Estimates, from a fitted model

For each compound: ML-estimated Debye temperature [kelvin]; ML-estimated bulk modulus [GPa]; ML-estimated Young modulus [GPa]
ScIrPt: 270, 210, 242
Pr0.9Er0.1AgGe: 290, 80, 112
Fe0.3Rh1.7: 450, 250, 334
hexagonal CeSiPd (P63/mmc): 240, 90, 101
HoTiIn2Cu2: 280, 90, 124
Dy2Zn(SO4)2(SeO3)2: 320, 51, 66
ZrP1.3S0.7: 440, 120, 173
CaNaBi: 210, 32, 45.4
AsDyGeNi2: 320, 120, 144
V0.53Ta0.47: 270, 180, 132
LaB0.42Si1.58: 380, 80, 133
Dy2CdNi2: 240, 80, 92
ZrAs1.3In0.1Se0.5: 320, 110, 134
Lu3ZrSb5: 230, 77, 107
Ce7Ir3: 150, 46, 49.0
YbMg2Ru3: 270, 130, 118
Ba0.92Ni4Sb5.3Sn6.7: 260, 80, 110
LuCo5B4: 590, 240, 335
Ba2SiAs2: 220, 38, 58
La0.7Y0.3Cu2: 200, 68, 53
Ta3Al: 240, 200, 171
P0.95Hf0.05: 350, 33, 65
Ce5Rh2Sn4: 210, 69, 83
Mn2Si5: 710, 150, 287